{"compound": "Zn3Ga4", "space_group": "Ia-3d", "method": "ML-r²SCAN", "ε2^inter(1.25 eV)": 56.4}